Surrogate-model predictions (not first-principles results):

ML-r²SCAN+U predicts that Cu₆MnO₈ [Fm3̄m] (temperature: 300 K) has a lattice thermal conductivity of a polycrystal with 100 nm grains of 8 W/(m K). ML-r²SCAN predicts that AgSn₄(PO₄)₆ [P1̄] (temperature: 300 K) has a lattice thermal conductivity of a polycrystal with 100 nm grains of 1.3 W/(m K). ML-r²SCAN+U gives WSbAsO₆ [P1̄] (temperature: 300 K) a lattice thermal conductivity of a polycrystal with 100 nm grains of 1.9 W/(m K). ML-r²SCAN predicts that SrGeP₂ [C2/c] (temperature: 300 K) has a lattice thermal conductivity of a polycrystal with 100 nm grains of 1.2 W/(m K). ML-r²SCAN+U predicts that Na₂CaCoF₁₀ [C2/c] (temperature: 300 K) has a lattice thermal conductivity of a polycrystal with 100 nm grains of 1.2 W/(m K). ML-r²SCAN predicts that Cu2Ge2O5 [C2] (at 300 K) has a lattice thermal conductivity of a polycrystal with 100 nm grains of 2.4 W/(m K). ML-r²SCAN gives Ba₃MgZn₂O₆ [P3₁12] (temperature: 300 K) a lattice thermal conductivity of a polycrystal with 100 nm grains of 1.8 W/(m K). ML-r²SCAN+U predicts that NiInMnO₆ [P4₂nm] (temperature: 300 K) has a lattice thermal conductivity of a polycrystal with 100 nm grains of 6 W/(m K). ML-r²SCAN predicts that Li₂PtO₂ [Immm] (temperature: 300 K) has a lattice thermal conductivity of a polycrystal with 100 nm grains of 12 W/(m K). ML-r²SCAN+rVV10 gives BaGe₃S₆ [P2₁/m] (temperature: 300 K) a lattice thermal conductivity of a polycrystal with 100 nm grains of 1.2 W/(m K). ML-r²SCAN gives Ca₅Te₃SeO [C2/m] (temperature: 300 K) a lattice thermal conductivity of a polycrystal with 100 nm grains of 1.9 W/(m K). ML-r²SCAN gives TlAgZrSe₃ [Cmcm] (temperature: 300 K) a lattice thermal conductivity of a polycrystal with 100 nm grains of 0.7 W/(m K). ML-r²SCAN+rVV10 predicts that Tl₂Cu₂NpS₄ [C2/m] (temperature: 300 K) has a lattice thermal conductivity of a polycrystal with 100 nm grains of 0.7 W/(m K). ML-r²SCAN+rVV10 gives ZnAsS₃ [C2/m] (temperature: 300 K) a lattice thermal conductivity of a polycrystal with 100 nm grains of 1.2 W/(m K). ML-r²SCAN+rVV10 gives MgCd₇Br₄Cl₁₂ [C2/m] (temperature: 300 K) a lattice thermal conductivity of a polycrystal with 100 nm grains of 0.9 W/(m K). ML-r²SCAN gives AgMgAsS₃ [Cc] (temperature: 300 K) a lattice thermal conductivity of a polycrystal with 100 nm grains of 0.6 W/(m K).